GaP1−xSbx (x = 0.625)/GaAs (substrate: GaAs0.875Sb0.125(001)); ML-HSE06+SOC (remark: this method failed a lab check); band offset VBM(GaP0.375Sb0.625) − VBM(GaAs) 0.56 eV
Si1−xSnx (x = 0.03125)/Si1−xGex (x = 0.5) (substrate: Si0.75Ge0.25(001)); ML-HSE06+SOC (remark: this method failed a lab check); band offset VBM(Si0.96875Sn0.03125) − VBM(Si0.5Ge0.5) -0.35 eV
In0.8125Al0.1875As0.5P0.5/In0.625Al0.375As0.4375P0.5625 (substrate: Al0.875Ga0.125Sb(001)); ML-HSE06+SOC (remark: this method failed a lab check); band offset VBM(In0.8125Al0.1875As0.5P0.5) − VBM(In0.625Al0.375As0.4375P0.5625) 0.03 eV
InxGa1−xP (x = 0.625)/In0.5Al0.25Ga0.25As (substrate: GaAs(001)); ML-HSE06+SOC (remark: this method failed a lab check); band offset VBM(In0.625Ga0.375P) − VBM(In0.5Al0.25Ga0.25As) -0.45 eV
Hg0.6875Zn0.1875Cd0.125Te/HgxCd1−xTe (x = 0.25) (substrate: Hg0.1875Zn0.25Cd0.4375Mg0.125Te(001)); ML-HSE06+SOC (remark: this method failed a lab check); band offset VBM(Hg0.6875Zn0.1875Cd0.125Te) − VBM(Hg0.25Cd0.75Te) 0.15 eV
AlAs1−xSbx (x = 0.125)/GaAs (substrate: In0.54Al0.46As(001)); ML-HSE06+SOC (remark: this method failed a lab check); band offset VBM(AlAs0.875Sb0.125) − VBM(GaAs) -0.44 eV
CdSe/Hg0.3125Cd0.6875S0.5Te0.5 (substrate: CdTe(001)); ML-HSE06+SOC (remark: this method failed a lab check); band offset VBM(CdSe) − VBM(Hg0.3125Cd0.6875S0.5Te0.5) -0.34 eV
Al0.9375Ga0.0625As0.5P0.5/Al0.375Ga0.625P on In0.1875Al0.25Ga0.5625As0.4375P0.5625(001); ML-HSE06+SOC (remark: this method failed a lab check); band offset VBM(Al0.9375Ga0.0625As0.5P0.5) − VBM(Al0.375Ga0.625P) -0.18 eV
GaAs/Si1−xGex (x = 0.25) (substrate: Si0.75Ge0.25(001)); ML-HSE06+SOC (remark: this method failed a lab check); band offset VBM(GaAs) − VBM(Si0.75Ge0.25) 0.25 eV
HgxMg1−xTe (x = 0.0625)/Hg0.6875Cd0.3125Se0.1875Te0.8125 (substrate: CdS0.1875Te0.8125(110)); ML-HSE06+SOC (remark: this method failed a lab check); band offset VBM(Hg0.0625Mg0.9375Te) − VBM(Hg0.6875Cd0.3125Se0.1875Te0.8125) -0.87 eV
InxGa1−xAs (x = 0.25)/InxGa1−xAs (x = 0.875) (substrate: InP(110)); ML-HSE06+SOC (remark: this method failed a lab check); band offset VBM(In0.25Ga0.75As) − VBM(In0.875Ga0.125As) -0.08 eV
InP/AlSb (substrate: In0.75Al0.25As(001)); ML-HSE06+SOC (remark: this method failed a lab check); band offset VBM(InP) − VBM(AlSb) -0.72 eV